* Mn3V4Ni3Te2O22 in C2/m: ML-r2SCAN meta-GGA (remark: without LO-TO splitting) highest zone-center phonon 924 cm⁻¹
* Ba$_2$MgGa$_2$P$_4$ in C2/m: ML-r2SCAN meta-GGA (remark: without LO-TO splitting) highest zone-center phonon 352 cm⁻¹
* BaAg$_2$O$_2$ in I4$_1$/amd: ML-r2SCAN meta-GGA (remark: without LO-TO splitting) highest zone-center phonon 521 cm⁻¹
* CdAu2GeN4 in Pmn21: ML-r2SCAN meta-GGA (remark: without LO-TO splitting) highest zone-center phonon 900 cm⁻¹
* ordered Zr$_{0.5}$Ti$_{0.5}$Nb in P4mm: ML-r2SCAN meta-GGA (remark: without LO-TO splitting) highest zone-center phonon 228 cm⁻¹
* NiMoO$_3$ in R3c: ML-r2SCAN+U (remark: without LO-TO splitting) highest zone-center phonon 726 cm⁻¹
* lithium scandium bromide in P$\bar{4}$m2: ML-r2SCAN+rVV10 (remark: without LO-TO splitting) highest zone-center phonon 325 cm⁻¹
* CuCo$_2$SiO$_5$ in C2/m: ML-r2SCAN+U (remark: without LO-TO splitting) highest zone-center phonon 959 cm⁻¹